tetragonal Mg<sub>3</sub>Se<sub>5</sub> (space group P4/mmm) by ML-r2SCAN meta-GGA => unscreened plasma frequency 4.93 eV
Sc4Ni2InSi4 (space group C2/m) by ML-r2SCAN meta-GGA => unscreened plasma frequency 2.33 eV
tetragonal Sn<sub>4</sub>ZnPd<sub>3</sub>Ba<sub>2</sub> (space group P-4m2) by ML-r2SCAN meta-GGA => unscreened plasma frequency 4.43 eV
hexagonal Mn<sub>3</sub>SiC<sub>2</sub> (space group P6<sub>3</sub>/mmc) by ML-r2SCAN meta-GGA => unscreened plasma frequency 2.95 eV
Si3ZrTa (space group Cm) by ML-r2SCAN meta-GGA => unscreened plasma frequency 3.43 eV
orthorhombic Ni<sub>36</sub>ZnGe<sub>3</sub>As<sub>8</sub> (space group Pmma) by ML-r2SCAN meta-GGA => unscreened plasma frequency 2.29 eV
monoclinic Ag<sub>3</sub>PdSr (space group P2<sub>1</sub>/m) by ML-r2SCAN meta-GGA => unscreened plasma frequency 4.46 eV
hexagonal Ga<sub>3</sub>NbLa<sub>2</sub> (space group P6<sub>3</sub>/mmc) by ML-r2SCAN meta-GGA => unscreened plasma frequency 2.64 eV
tetragonal Rh<sub>2</sub>SiGa (space group P4/mmm) by ML-r2SCAN meta-GGA => unscreened plasma frequency 5.76 eV
orthorhombic SiCoIr (space group Imma) by ML-r2SCAN meta-GGA => unscreened plasma frequency 3.51 eV
trigonal Ga<sub>4</sub>Y<sub>3</sub>Si<sub>6</sub> (space group P-3m1) by ML-r2SCAN meta-GGA => unscreened plasma frequency 4.12 eV
tetragonal PtRhSr<sub>2</sub>N (space group P4/mmm) by ML-r2SCAN meta-GGA => unscreened plasma frequency 4.00 eV
TmPdSb2 (space group P3) by ML-r2SCAN meta-GGA => unscreened plasma frequency 3.33 eV
monoclinic AuInAlCs<sub>2</sub> (space group C2) by ML-r2SCAN meta-GGA => unscreened plasma frequency 2.29 eV
AgAuO2H2 (space group P1) by ML-r²SCAN+rVV10 => unscreened plasma frequency 1.65 eV
MgCoP (space group P4/nmm) by ML-r2SCAN meta-GGA => unscreened plasma frequency 3.57 eV
tetragonal Pt<sub>9</sub>CuAl<sub>2</sub> (space group P4/mmm) by ML-r2SCAN meta-GGA => unscreened plasma frequency 4.98 eV
tetragonal Zn<sub>3</sub>Ti<sub>2</sub> (space group P4/m) by ML-r2SCAN meta-GGA => unscreened plasma frequency 2.77 eV
cubic ZnRhCrTi (space group F-43m) by ML-r2SCAN meta-GGA => unscreened plasma frequency 1.00 eV
tetragonal Ag<sub>5</sub>SF<sub>4</sub> (space group I4/m) by ML-r2SCAN meta-GGA => unscreened plasma frequency 1.93 eV
orthorhombic AuBiZr<sub>2</sub>Mg<sub>2</sub> (space group Cmcm) by ML-r2SCAN meta-GGA => unscreened plasma frequency 3.03 eV
Zr2ScMoRh9W (space group P4/mmm) by ML-r2SCAN meta-GGA => unscreened plasma frequency 4.15 eV
orthorhombic Ga<sub>5</sub>Pt<sub>3</sub>La<sub>2</sub> (space group Ibam) by ML-r2SCAN meta-GGA => unscreened plasma frequency 2.89 eV
tetragonal Ir<sub>2</sub>Ti<sub>2</sub>Ge (space group P4/mbm) by ML-r2SCAN meta-GGA => unscreened plasma frequency 3.32 eV